Values estimated by a neural network for possibly hypothetical materials (not calculations).

| Compound | Space group | Case | Theory | Remark | Result |
|---|---|---|---|---|---|
| Ti2Cr7FeP6S2 | P-1 | - | ML-GGA-PBEsol | - | shear modulus 117 GPa |
| Cd0.375Zn0.625Se/Al0.8125In0.1875As heterojunction, coherently strained to (110)-oriented In0.875Ga0.125P | - | - | ML-HSE06 with spin–orbit coupling | this method failed a lab check | band offset VBM(Zn0.625Cd0.375Se) − VBM(In0.1875Al0.8125As) -0.60 eV |
| hexagonal Nb2TlC | P6_3/mmc | - | ML-r²SCAN | - | resistivity ρ at 300 K 21.1 μΩ cm |
| tetragonal LaAl4N5 | I-4 | - | ML-r²SCAN | - | bulk modulus 170 GPa |
| rhombohedral V3Rh3Si2 | R3m | - | ML-GGA-PBEsol | - | resistivity ρ at 300 K 86 μΩ cm |
| amorphous Si56Ni44 oxynitride with 20% N | - | - | ML-r2SCAN+rVV10 | a learned potential made the glass | formation energy per atom (E_form) -2.14 eV per atom |
| rhombohedral ZnMn3S4 | R3m | Ga-for-Zn substitution, growth conditions giving the lowest defect formation energy | ML-r2SCAN with HSE06 band edges | further charges may be stable | E_form (EF at midgap) 0.23 eV |
| Si0.52La0.48O0.974N0.524 glass | - | - | ML-r²SCAN | a learned potential made the glass | zero-frequency dielectric constant 16.9 |